Surrogate-model predictions

a film of Ru2B3(10-10) [P63/mmc] on Mo3B2(110) [P4/mbm] was studied in ML-predicted r²SCAN+rVV10, where its work of separation equals 5.56 J/m². Within ML-predicted r²SCAN+rVV10, a film of pentavanadium trisilicide (110) [I4/mcm] on trivanadium silicide (110) [Pm-3n] is found to have a work of separation of 5.74 J/m². Within ML-predicted r²SCAN+rVV10, P6/mmm TaB2(0001) on Fd-3m CoCr2O4(111) (remark: this method failed a lab check: work of separation) is found to have a work of separation of 2.77 J/m². Within ML-predicted r²SCAN+rVV10, a film of La2BiO2(103) [I4/mmm] on iridium(100) [Fm-3m] is found to have a work of separation of 2.52 J/m².